The ML-estimated c-axis lattice constant of NaInS0.9Se1.1 [R-3m] is usually quoted as 25.23 Å.
barium tantalum oxide (BaTa2O6) [P-31m, #162] (RT): ML-estimated unit-cell parameter c = 7.04 Å
nickel cobalt phosphide (Ni1.55Co0.45P) (P-62m, #189) datasheet
ML-estimated unit-cell parameter c (typ.): 0.353 nm
The room-temperature ML-estimated lattice constant c of intermetallic LaSn2 (P6/mmm, #191) comes to 7.66 Å.